Estimates, from a fitted model

Columns: ML-estimated enthalpy of formation [eV/atom]; ML-estimated Debye temperature [kelvins]; ML-estimated shear modulus [GPa]; ML-estimated highest optical phonon frequency [THz]; ML-estimated bulk modulus B [GPa]
intermetallic GdCu3 is -0.17 240 30.2 6.2 83
SF [P4/mmm] is -1.00 150 4.05 20 6.8
MgH8I2O4 is -1.14 230 8.7 96 18.6
FeNiO2 is -1.37 480 65 16 162
V0.3Au1.7 is 0.00 170 35.2 5.6 155
intermetallic Li2HfHg is -0.24 240 30.9 10 66
intermetallic MgCoNi2 is -0.12 380 54 9.4 131
intermetallic SnPt2 is -0.45 220 49.1 5.8 176
intermetallic Al2Ag is -0.06 320 31.0 8.4 100
Na5Rh3F14 is -2.39 330 22.4 18 41.8
CaFeBr2O7 is -1.00 310 23.3 25 46.5
potassium zinc chloride (KZnCl3) is -1.82 200 8.8 9.5 17.3
potassium calcium magnesium antimonide (K6CaMg2Sb4) is -0.65 200 10.5 8.2 19.8
intermetallic NbAl0.8Cu1.2 is -0.27 380 77 11 162
CaLi6SO7 is -2.40 590 39.4 32 67
Br9CdLaRb4 is -1.93 140 7.3 5.6 15.5
sodium thallium sulfide (NaTlS) is -0.76 160 10.4 7.2 19.9
BAs15O24 [C2] is -1.41 260 15.1 30 24.9
intermetallic Rb5Pt is -0.03 71 1.61 4.1 4.51
Ti0.93Ta0.07 is -0.01 330 40.8 7.8 105
B4.222C0.95Fe0.05 [R-3m] is -0.13 1400 186 45 234
Ba2Co2Si5O15 is -2.90 430 39.4 34 81
Al2Zn3Ge3O12 is -2.36 590 80 26 172
Cd2Sn is -0.01 180 16.3 3.3 45.9